Estimates, from a fitted model

Columns: ML-estimated transverse acoustic velocity [mm/μs]; ML-estimated bulk modulus [GPa]
Cu2Ga0.11Ge0.89Se3: 2.02 48.0
As1 Ir1 Zr1: 2.66 192
CaCu2As0.3Sb1.7: 1.90 68
Al1 K2 P2 Rb1: 2.18 23.2
LuNi0.83Co0.17Sb: 2.57 104
Cu3 S1: 2.22 90
Ti2AlC0.79N0.21: 5.4 147
Ag8 Rb3 Se6: 1.39 33.2
Se1 Zr1: 3.00 118
Cd2SiH2O5 [Imm2]: 2.38 76
Al2Zn3Si3O12: 4.36 179
Ir1 V1 Zr1: 2.69 198
Ho2 In5: 1.85 64
In0.9Ga0.1As [F-43m]: 2.28 60
LuNi0.95Pd0.05Sb: 2.54 106
Ga4 Se3: 2.21 40.5